We used a machine-learned model to estimate what the named method would give for every value below; these are not calculations or measurements. Some random noise has been added.

At the ML-HSE06 level, the pair stabilization energy (energy saved by combining two neutral defects into a neutral complex) for an interstitial Mn atom with Fe on the Ge sublattice as its nearest neighbour in Ge (Fd-3m) is 2.2 eV.
For a system consisting of Ga on the Si sublattice at the buried interface of ScPt3 (relaxed from COD 1523300)-covered Si(001) (remark: an idealized interface), the ML-r2SCAN segregation energy (best interface site versus semiconductor bulk, negative values favour pile-up) is -1.3 eV.
ML-r2SCAN puts the segregation energy (minimum dopant energy over interface sites minus its energy within the semiconductor) for a single Au interstitial at the Si(001) face beneath a layer of CaPb3 (remark: an idealized interface) at -3.78 eV.
For reference, the ML-HSE06 neutral binding energy (referenced to the two isolated neutral defects, positive if pairing is favoured) for the Be_Ce substitutional defect adjacent to the Pt_i defect in fluorite CeO2 is 6.1 eV.
We report the ML-HSE06 pair binding energy for the nearest-neighbour pair of H at a site normally held by Ge and interstitial Ta in SiGe, ordered as zinc blende (the real alloy is random) (remark: all defects neutral) as about 2.54 eV.
ML-HSE06 puts the binding energy (drop in energy from two distant neutral defects to one neutral pair) for substitutional Sr on the Ge site and a single H atom replacing Ge side by side in SiGe at about 2.3 eV.
Checked the ML-HSE06 neutral-interstitial binding energy for interstitial Zr added to the vacancy-dopant cluster Zn3V in Ge and got about 2.4 eV.
System: the Cu(001)-on-TiO2-ended BaTiO3(001) (cubic perovskite structure) interface carrying S at a dose of 1.0e15 cm^-2 (remark: this method failed a lab check: a work of adhesion's change between two substrates); functional: ML-r2SCAN+rVV10; work of separation (relaxed, with the impurity staying on whichever surface gives the lower energy): 0.42 J/m2.
If you need the separation energy per unit area (after relaxation, impurity kept on the side that minimizes the energy) for polar orthorhombic hafnia-type ZrO2(210) coated with TiAl(101), with Cl at a dose of 2.6e14 cm^-2 at the boundary (remark: not checked against measurements), ML-r2SCAN gives about 0.4 J/m².
For reference, the ML-HSE06 neutral-pair binding energy for Au at an interstitial site paired with Pd at an interstitial site at nearest-neighbour distance in monoclinic ZrO2 is 2.30 eV.
Question: For an extra Pd atom between lattice sites at the Si(001) face beneath a layer of Na (remark: an idealized interface), what is the energy of segregation (dopant at the optimal interface site minus dopant in the semiconductor) in ML-r2SCAN? Answer: -0.98 eV.
For a system consisting of Sn(100)/TiSi(001) (FeB structure) with a sheet density of 7.1e14 B atoms per cm² between film and substrate (remark: not checked against measurements), the ML-r2SCAN impurity-modified work of separation is about 1.10 J/m².
For reference, the ML-r2SCAN relaxed adhesion energy (work per area to split the interface, minimized over which surface keeps the impurity) for the Ru(0001)/YVO4(100) (zircon structure) junction incorporating an amount of H equivalent to 0.21 ML (remark: not checked against measurements) is 0.51 J/m2.
ML-r2SCAN+rVV10 puts the work of separation for a layer of Li(110) on a substrate of AlN(11-20) (wurtzite structure) with 1.1e15 atoms/cm² of N sandwiched between them (remark: this method failed its lab check) at 0.4 J/m2.
The ML-HSE06 number for the binding energy (drop in energy from two distant neutral defects to one neutral pair) of an interstitial Li atom in the first coordination shell of substitutional Fe in germanium is 1.49 eV.
